{"compound": "AuInSe2", "space_group": "P-42_1m", "method": "ML-r²SCAN+rVV10", "vl [km s⁻¹]": 2.43}
{"compound": "PrNdO3", "space_group": "Pnma", "method": "ML-DFT (r2SCAN)", "vl [km s⁻¹]": 5.46}
{"compound": "Ta5Al7V7Cr9C12", "space_group": "P4/mmm", "method": "ML-DFT (r2SCAN)", "vl [km s⁻¹]": 7.28}
{"compound": "Sr3CaI8", "space_group": "R-3m", "method": "ML-r²SCAN+rVV10", "vl [km s⁻¹]": 2.28}
{"compound": "CuV5Te8", "space_group": "F-43m", "method": "ML-r²SCAN+rVV10", "vl [km s⁻¹]": 3.90}
{"compound": "RbMgBr3", "space_group": "P63/mmc", "method": "ML-r²SCAN+U+rVV10", "vl [km s⁻¹]": 2.79}
{"compound": "CrTi(PO4)2", "space_group": "P2_1/m", "method": "ML-r²SCAN+U", "vl [km s⁻¹]": 5.71}
{"compound": "K2Ni", "space_group": "Fm-3m", "method": "ML-DFT (r2SCAN)", "vl [km s⁻¹]": 3.25}
{"compound": "KFe4O8", "space_group": "I4/m", "method": "ML-DFT (r2SCAN)", "vl [km s⁻¹]": 6.48}
{"compound": "Ti7Ge3", "space_group": "C2/m", "method": "ML-DFT (r2SCAN)", "vl [km s⁻¹]": 6.08}
{"compound": "MgCo3AgIrPd4", "space_group": "Cmmm", "method": "ML-DFT (r2SCAN)", "vl [km s⁻¹]": 4.71}
{"compound": "Mg2Al2TeSe3", "space_group": "C2", "method": "ML-DFT (r2SCAN)", "vl [km s⁻¹]": 4.41}
{"compound": "C6H10Cl2N2O", "space_group": "P-1", "method": "ML-r²SCAN+rVV10", "vl [km s⁻¹]": 4.03}
{"compound": "YCu10Zn2", "space_group": "Fmmm", "method": "ML-DFT (r2SCAN)", "vl [km s⁻¹]": 4.81}
{"compound": "ZnBeTeSe", "space_group": "R3m", "method": "ML-r²SCAN+rVV10", "vl [km s⁻¹]": 4.64}
{"compound": "AcCrO3", "space_group": "Pnma", "method": "ML-r²SCAN+U", "vl [km s⁻¹]": 5.97}
{"compound": "Sr3Ge2P2", "space_group": "P2_1/m", "method": "ML-r²SCAN+rVV10", "vl [km s⁻¹]": 4.55}
{"compound": "SrCo4Zn8", "space_group": "I4/mmm", "method": "ML-DFT (r2SCAN)", "vl [km s⁻¹]": 4.57}
{"compound": "Hf9H14AgN5S3", "space_group": "P6_3/m", "method": "ML-r²SCAN+rVV10", "vl [km s⁻¹]": 4.55}
{"compound": "SrCuZnGa2", "space_group": "I-4m2", "method": "ML-DFT (r2SCAN)", "vl [km s⁻¹]": 4.13}
{"compound": "Sc4Zn2Pd6Pt3", "space_group": "P4/mmm", "method": "ML-DFT (r2SCAN)", "vl [km s⁻¹]": 4.64}
{"compound": "Ti3Nb3Au2Si", "space_group": "P-62m", "method": "ML-DFT (r2SCAN)", "vl [km s⁻¹]": 5.29}
{"compound": "CsO3", "space_group": "P2_1/c", "method": "ML-DFT (r2SCAN)", "vl [km s⁻¹]": 2.64}
{"compound": "GeS", "space_group": "Pm-3m", "method": "ML-DFT (r2SCAN)", "vl [km s⁻¹]": 4.60}